{"compound": "HgTe9Pd3Ru3", "space_group": "P-3m1", "system": "(10-11)-oriented surface", "method": "ML-DFT (r2SCAN)", "WF [eV]": 4.80}
{"compound": "VZn6", "space_group": "Fm-3m", "method": "ML-DFT (r2SCAN)", "G-modulus [GPa]": 45.6}
{"compound": "amorphous Sb9Ge14S73Se4", "method": "ML-r²SCAN+rVV10", "remark": "a learned potential made the glass", "mass density [g/cm^3]": 2.84}
{"compound": "Li2InBi", "space_group": "Fm-3m", "method": "ML-DFT (r2SCAN)", "plasma frequency [eV]": 4.81}
{"compound": "a-AlSiScOx (Al:Si:Sc = 42:41:17)", "method": "ML-DFT (r2SCAN)", "remark": "a learned potential made the glass", "estimated electronic band gap taking tail states into account [eV]": 4.30}
{"compound": "amorphous Si41Sc30Sr29 oxide", "method": "an ML model of a learned potential", "mass density [g/cm^3]": 3.47}
{"compound": "Sr3Ga6Si3Sn2GeO24", "space_group": "P2_1/c", "method": "ML-PBEsol+U", "remark": "without LO-TO splitting", "top zone-centre optical mode [cm-1]": 1028}
{"compound": "Ag2ZnRuO4", "space_group": "Pmma", "method": "ML-DFT (r2SCAN)", "r2SCAN-calculated ε_inf": 8.5}
{"compound": "a-ZnMgNbOx (Zn:Mg:Nb = 44:34:22)", "method": "ML-DFT (r2SCAN)", "remark": "a learned potential made the glass", "static k value": 15.5}
{"compound": "InGaP (75% In)/GaAsSb (81.25% Sb) on InAs(001)", "method": "ML-HSE06 with spin–orbit coupling", "remark": "this method failed a lab check", "conduction band offset ΔE_c (positive if lower in In0.75Ga0.25P) [eV]": 0.24}
{"compound": "a-Si–Te–Se (24 at.% Si, 11 at.% Te and 65 at.% Se)", "method": "ML-r²SCAN+rVV10", "remark": "a learned potential made the glass", "E_form [eV per atom]": -0.27}
{"compound": "NiU3O10", "space_group": "P-1", "system": "(001)-oriented surface, from the bulk band edges", "method": "ML-hybrid DFT (HSE06)", "valence band maximum below the vacuum level [eV]": 7.78}
{"compound": "In0.875Al0.125As0.5625P0.4375/In0.5625Al0.25Ga0.1875As on InP(001)", "method": "ML-HSE06 with spin–orbit coupling", "remark": "this method failed a lab check", "valence band offset ΔE_v (positive if lower in In0.5625Al0.25Ga0.1875As) [eV]": -0.07}
{"compound": "amorphous Si71P29 oxide", "method": "ML-r²SCAN+rVV10", "remark": "a learned potential made the glass", "E_form [eV per atom]": -2.74}
{"compound": "ZrScV4Co7O21", "space_group": "P-1", "method": "ML-r²SCAN+U", "average electron effective mass [mₑ]": 9.7}
{"compound": "cubic Al (100)/tetragonal La2O2Te (103) stack", "method": "ML-r²SCAN+rVV10 with HSE06 band edges", "remark": "this method failed a lab check", "Schottky barrier to the conduction band [eV]": 1.16}